orthorhombic Mg3Fe9Sn4Ge2 (Fdd2, orthorhombic) by ML-r2SCAN -> estimated band gap 0.00 eV
monoclinic CoZr3S6 (Pc, monoclinic) by ML-r2SCAN -> mean linear thermal expansion at 300 K 11.0 ppm/K
glassy As-Ti-Ge (35 at.% Ti and 18 at.% Ge, balance As) by ML-r2SCAN with HSE06's shift (remark: a learned potential made the glass; this method failed a lab check) -> estimated Tauc gap 1.95 eV
CuSe (P3m1), (0001) surface by ML-RPBE -> adsorption energy of COOH by RPBE 0.01 eV
Bi(0001) coating on LiTaO3(10−10) by ML-r2SCAN+rVV10 with HSE06 band edges -> electron barrier 1.58 eV
CuAlSe2(110)/SnO2(100) heterostructure by ML-r2SCAN+rVV10 with HSE06 band edges -> valence offset (film less substrate) 2.79 eV
cubic BeZn7Se8 (F-43m, cubic), I on the Se site, in the growth environment that most promotes this defect by ML-r2SCAN with HSE06 band edges (remark: further charges may be stable) -> formation energy with Fermi level in mid gap 0.68 eV
glassy Sr26.3Si15.1Sc3.1O43.8N11.6 by ML-r2SCAN (remark: a learned potential made the glass) -> formation energy -2.73 eV/atom